Compound; Symmetry; Theory; Elastic constant C12 [GPa]
Cs3GdF6; I4/m; ML-r2SCAN+rVV10; 20
Ca3Mn2TiO9; P21; ML-r2SCAN+U; 116
CaLaY2Pd2Rh2; Cmce; ML-r²SCAN; 60
HfCo6Si6; P6/mmm; ML-r²SCAN; 116